ML-RPBE gives orthorhombic Ca7Pd2Ag2 (011) in Imm2 an adsorption energy of H by RPBE of -0.5 eV.
ML-DFT (r2SCAN) predicts that tetragonal Hf4ZrMnSb2 (100) in I4/mcm has an adsorption energy of H by r2SCAN of -1.2 eV.
ML-DFT (r2SCAN) gives the (100) surface of AlP in Fm-3m an adsorption energy of CH3 by r2SCAN of 0.8 eV.
an ML model of the study of adsorption in HSE06+D4 (starting from r2SCAN's structures) gives a (021) slab of orthorhombic TiSi2 (titanium disilicide) in Cmcm an adsorption energy of N by HSE06+D4 of -1.2 eV.
ML-RPBE predicts that a (001) slab of orthorhombic Li2O2 (lithium peroxide) in Pbca has an adsorption energy of S by RPBE of 0.2 eV.
ML-DFT (r2SCAN) predicts that the (001) surface of TiPdSn in Pnma has an adsorption energy of CO by r2SCAN of -1.7 eV.
an ML model of the study of adsorption in HSE06 (starting from r2SCAN+rVV10's structures) predicts that tetragonal HfVH4 (001) in P4/mmm has an adsorption energy of C by HSE06 of 2.2 eV.
an ML model of the study of adsorption in HSE06+D4 (starting from r2SCAN+rVV10's structures) gives tetragonal BiIn3Te2 (112) in I4/mmm an adsorption energy of CO by HSE06+D4 of -0.2 eV.
ML-RPBE gives monoclinic Li4PbMnO6 (31-1) in C2 an adsorption energy of OH by RPBE of 0.8 eV.
an ML model of the study of adsorption in HSE06+D4 (starting from r2SCAN's structures) predicts that trigonal LaY2N3 (10-12) in P-3m1 has an adsorption energy of S by HSE06+D4 of -1.4 eV.
an ML model of the study of adsorption in HSE06 (starting from r2SCAN's structures) gives monoclinic Sr3AlN3 (100) in P21/c an adsorption energy of H2O by HSE06 of -1.0 eV.
ML-RPBE gives monoclinic YNbPd2Se5 (10-1) in Cm an adsorption energy of H by RPBE of 0.3 eV.
ML-RPBE gives the (10-11) surface of PaTaTi3Rh3Se12 in P3 an adsorption energy of OH by RPBE of -0.8 eV.
an ML model of the study of adsorption in HSE06 (starting from r2SCAN's structures) predicts that rhombohedral NdLa3O6 (11-20) in R-3 has an adsorption energy of NH3 by HSE06 of -0.9 eV.
ML-DFT (r2SCAN) gives orthorhombic Sr3Ce2Al12Co15Ni5 (110) in Imm2 an adsorption energy of H by r2SCAN of -0.9 eV.
ML-DFT (r2SCAN) predicts that hexagonal PrCo3Cu2 (20-21) in P6/mmm has an adsorption energy of H by r2SCAN of -0.8 eV.
ML-RPBE predicts that the (10-11) surface of Ir6CdSi3As in P-6m2 has an adsorption energy of CO by RPBE of -2.1 eV.
an ML model of the study of adsorption in HSE06 (starting from r2SCAN's structures) predicts that triclinic ordered HfGe0.125Si0.875 (1-21) in P-1 has an adsorption energy of H by HSE06 of -0.3 eV.
ML-RPBE predicts that tetragonal Y5CCd4 (001) in I4/m has an adsorption energy of O by RPBE of -2.7 eV.
ML-DFT (r2SCAN) predicts that a (010) slab of orthorhombic MnSe2 (manganese diselenide) in Pbcm has an adsorption energy of OH by r2SCAN of 0.9 eV.
an ML model of the study of adsorption in HSE06+D4 (starting from r2SCAN's structures) gives triclinic C7H5Cl6OSb (-111) in P-1 an adsorption energy of S by HSE06+D4 of 0.7 eV.
ML-RPBE predicts that tetragonal UPt6Al (100) in P4/mmm has an adsorption energy of S by RPBE of -1.3 eV.
ML-RPBE gives the (211) surface of Fe3Ni12Pt in Pm-3n an adsorption energy of N by RPBE of -0.1 eV.
ML-DFT (r2SCAN) gives cubic Cu3Ga (111) in Pm-3m an adsorption energy of F by r2SCAN of -0.4 eV.